Machine-learning estimates, not calculations

Within ML-estimated r2SCAN+rVV10, ZrTe (10-10) deposited on MgSc2S4 (100) (remark: this method failed a lab check: work of separation) is found to have a work of separation of 0.51 J/m². Within ML-estimated r2SCAN+rVV10, an Au (111) coating on OsO2 (101) (remark: this method has passed no lab check, and failed one on pairs that react) is found to have a work of separation of 1.4 J/m².